compound	symmetry	system	theory	remark	result
CdGeN2(110)	I-42d, No. 122	-	ML-DFT-r2SCAN	-	valence band maximum below the vacuum level 5.83 eV
ZrU2O8	C2/m, No. 12	-	ML-r2SCAN+rVV10	-	static relative permittivity 25.4
TiTa8	I4/mmm	-	ML-DFT-r2SCAN	-	estimated Eg 0.00 eV
YSe(20-23)	P63/mmc, No. 194	-	ML-DFT-r2SCAN	-	vacuum work function 3.02 eV
interface of PbHfO3 with Pb0.5Ba0.5SnO3, pseudomorphic on Sr0.5Pb0.5HfO3(001)	-	-	an ML model of a dielectric-dependent hybrid + SOC	this method failed a lab check	conduction band offset Ec(Ba0.5Pb0.5SnO3) − Ec(PbHfO3) -1.29 eV
LaC	C2/m	(40-1) surface	ML-r2SCAN+rVV10	-	vacuum work function 2.75 eV
Mo3Si deposited on a-Al2O3	-	-	ML-DFT-r2SCAN	a learned potential made the glass; this method failed a lab check	effective workfunction Φ_eff 4.03 eV
Zr3Rh2PdIn3(11-21)	P-6, No. 174	-	ML-DFT (LDA)	-	surface energy σ 1.74 J m-2